Subject: Li₂AgSbBr₅.₉I₀.₁ ML-estimated direct gap
Hi, the value is 2.80 eV.
fwiw the ML-estimated highest zone-centre phonon frequency of TlCrF6 is 556 cm⁻¹
Lab notebook, p. 12: ordered TlTe₀.₅Se₁.₅, ML-estimated band gap E_g = 1.1 electron volts
Summary
CdSrO₂
ML-estimated elastic modulus: 149 GPa
ML-estimated characteristic Debye temperature (Cd₂Os₁.₈Ir₀.₂O₇ [Fd-3m]): 377 K
Note that the room-temperature ML-estimated formation enthalpy of Gd7Rh3 is -0.58 eV/atom.
For comparison, NdFeGe₂O₇ has an ML-estimated atomic volume of 12.44 Å³/atom.
In the case of MnSe₀.₂₅Te₀.₇₅, the room-temperature ML-estimated average volume per atom is 26.8 Å³ per atom.
In what follows, the ML-estimated volume per atom V₀ of BeSb is taken as 19.07 Å³/atom.
Ti₀.₉₃Fe₀.₀₇O₂ (space group P4₂/mnm)    ML-estimated E_g    3.01 electron-volts
Per our discussion, Ba₀.₃₀₃Ca₀.₇₀₇Fe₀.₀₁Si₀.₉₈Sn₁.₀₁O₅ has an ML-estimated bulk modulus of 90 GPa.
Does anyone have the ML-estimated melting temperature of Ni₀.₇₄₄Co₀.₁₈₆S handy?
It's 1309 K.